Al2ScInO4 (P-3m1); ML-r²SCAN; Debye temperature 563 K
MgZn7Si16Ni8O48 (Pm, monoclinic); ML-r2SCAN+rVV10 shifted to the HSE06 gap; limiting efficiency of a 0.5-micrometre-thick solar cell based on the direct absorption spectrum 0.0 %